Rough figures, taken from calculations and perturbed at random

Task: estimate the approximate HSE06 result for a pair made of a H interstitial and a vacant C site (Hᵢ–Va_{C}) in 4H-SiC.
Answer: binding energy (positive if they attract) (between neutral defects) 2.93 eV

Task: estimate the approximate HSE06 result for diffusion of interstitial H in zircon-type ZrSiO₄ (1+ charge state).
Answer: migration barrier (along [0 0 1]) 0.24 eV

Q: What does approximate HSE06 give for Al on Ti's site next to Nb on Ti's site in anatase TiO2 in I41/amd (remark: the host may rearrange around Al_Ti–Nb_Ti(+2))?
A: The transition level above valence band (+2/+1) is 0.56 eV.

Task: estimate the approximate HSE06 result for a pair made of a N substitutional and a Bi substitutional (NSi–BiSi) in Si-I.
Answer: binding energy (positive if they attract) (between neutral defects) 2.26 eV

Task: estimate the approximate HSE06 result for O on C's site next to S on C's site in C in Fd-3m.
Answer: binding energy (positive if they attract) (O_C(0) + S_C(+2) → O_C–S_C(+2)) 2.81 eV

Q: What does approximate HSE06 give for a pair made of a Ga interstitial and a Zn-on-Ga substitution (Gaᵢ–Zn_{Ga}) in wurtzite GaN (remark: Zn_Ga–Ga_i(+2) has rearranged away from the named sites)?
A: The binding energy (positive if they attract) (Fermi level at the valence band's top) is 2.96 eV.

Q: What does approximate HSE06 give for a pair made of an Y-on-Hf substitution and a N-on-O substitution (YHf–NO) in polar orthorhombic HfO₂ in Pca2₁, no. 29?
A: The transition level above valence band (+2/+1) is 1.54 eV.

Q: What does approximate HSE06 give for a pair made of a S-on-P substitution and a S-on-P substitution (SP–SP) in 3C-GaP (remark: the host may rearrange around S_P–S_P(0))?
A: The binding energy (positive if they attract) (S_P(+1) + S_P(+1) + 2 e⁻ → S_P–S_P(0)) is 0.5 eV.

Q: What does approximate HSE06 give for a pair made of a C-on-As substitution and a C-on-As substitution (CAs–CAs) in cubic BAs?
A: The binding energy (positive if they attract) (C_As(-1) + C_As(-1) → C_As–C_As(-2)) is -0.84 eV.

Task: estimate the approximate HSE06 result for a pair made of a vacant Al site and a Si-on-Al substitution (VAl–SiAl) in w-AlN.
Answer: transition level above valence band (-1/-2) 2.59 eV

Task: estimate the approximate HSE06 result for a pair made of a P substitutional and a N substitutional (PGe–NGe) in diamond-cubic Ge in Fd3̄m, no. 227.
Answer: binding energy (positive if they attract) (between neutral defects) 1.3 eV

Task: estimate the approximate r2SCAN result for diffusion of interstitial Pd in bixbyite Sc₂O₃ (2+ charge state, unpaired electrons: 2) (remark: If the spin changes on the way, to 0 unpaired electrons, the barrier in r2SCAN could be as low as 1.37 eV; If the spin changes on the way, to 0 unpaired electrons, the barrier in HSE06 could be as low as 1.28 eV).
Answer: migration barrier (in all three dimensions) 1.91 eV

Q: What does approximate HSE06 give for a pair made of an O interstitial and a F-on-O substitution (Oᵢ–F_{O}) in alpha-Al₂O₃ (remark: the host may rearrange around F_O–O_i(+2))?
A: The binding energy (positive if they attract) (F_O(+1) + O_i(+1) → F_O–O_i(+2)) is 0.06 eV.

Q: What does approximate HSE06 give for Zr on In's site next to Zr on In's site in bixbyite In2O3 in Ia-3?
A: The binding energy (positive if they attract) (between neutral defects) is -0.69 eV.

Q: What does approximate HSE06 give for a pair made of a Si-on-Ga substitution and a Si-on-As substitution (SiGa–SiAs) in cubic GaAs?
A: The binding energy (positive if they attract) (between neutral defects) is 1.82 eV.

Q: What does approximate HSE06 give for a pair made of a N-on-O substitution and a Li-on-Mg substitution (NO–LiMg) in rock-salt MgO?
A: The binding energy (positive if they attract) (between neutral defects) is 1.36 eV.

Q: What does approximate HSE06 give for C on O's site next to Ta on Hf's site in HfZrO4 in Pc (an ordered alloy) (remark: some electrons of C_O–Ta_Hf(-5) may be the host's own)?
A: The transition level above valence band (-3/-5) is 5.65 eV.

Q: What does approximate r2SCAN give for Ar migration by the interstitial mechanism in GeO2 in P42/mnm (rutile, charge 0)?
A: The migration barrier (along [0 0 1]) is 0.1 eV.

Task: estimate the approximate HSE06 result for a pair made of a Hf-on-Ga substitution and a Be-on-Ga substitution (HfGa–BeGa) in β-Ga₂O₃.
Answer: binding energy (positive if they attract) (Be_Ga(-1) + Hf_Ga(+1) → Be_Ga–Hf_Ga(0)) 0.84 eV

Task: estimate the approximate r2SCAN result for diffusion of interstitial H in tetragonal ZrO₂ (1- charge state).
Answer: migration barrier (in all three dimensions) 0.77 eV

Q: What does approximate HSE06 give for Mg on Zn's site next to Na on Zn's site in wurtzite ZnO in P63mc (remark: a level of Mg_Zn–Na_Zn(0) may be missing; a level of Na_Zn may be missing)?
A: The binding energy (positive if they attract) (between neutral defects) is 0 eV.

Q: What does approximate HSE06 give for Si on N's site next to a vacancy of N in β-Si3N4 in P63/m?
A: The transition level above valence band (+2/+1) is 1.82 eV.

Task: estimate the approximate r2SCAN result for diffusion of interstitial As in bulk 2H-WSe₂ (1+ charge state, unpaired electrons: 2) (remark: r2SCAN's barrier changed by -0.17 eV from the smaller supercell to the larger, so it may not be converged in the cell's size).
Answer: migration barrier (within the (0 0 1) plane) 0.4 eV

Task: estimate the approximate HSE06 result for Ga on Sb's site next to Si on Sb's site in zinc-blende GaSb in F-43m (remark: Ga_Sb(0) may not be converged).
Answer: binding energy (positive if they attract) (between neutral defects) 0.06 eV

Q: What does approximate HSE06 give for a Cu interstitial (Cuᵢ) in alpha-quartz SiO₂ in P3₂21, no. 154 (remark: the host may rearrange around Cu_i(-1))?
A: The transition level below conduction band (+1/-1) is 1.35 eV.